* ZnIn2Se4 [I-4], at 300 K: ML-r²SCAN+rVV10 median mean free path of heat-carrying phonons 74 nm
* Mg4BPt5 [P4/mmm, tetragonal]: ML-DFT-r2SCAN interband imaginary permittivity ε″ at 1.25 eV 24.4
* Dy2BeSe4 [Pnma, orthorhombic]: ML-DFT-r2SCAN hole effective mass including the polaron correction 0.85 m_0
* Ba3CoGa5 [P-62m, hexagonal]: ML-DFT-r2SCAN reflectance dip wavelength 479 nm